Surrogate-model predictions (not simulated directly).

Na3LaCu2As3 (space group P-3m1) by ML-r2SCAN -> predicted E_gap 0.00 eV
amorphous Ni72Zn28 by ML-r2SCAN (remark: a learned potential made the glass) -> density 8.78 g/cm³
RbWO₂F (space group P3₁21) by ML-r²SCAN+rVV10, from the Fermi surface -> mean plasma energy ħω_p 1.58 eV
silicon(IV) oxide (space group C2/c), N on the Si site (N_Si), under the most favorable growth conditions for the defect by ML-r²SCAN with HSE06 band edges (remark: further charges may be stable) -> formation energy (E_F = E_g/2) 6.61 eV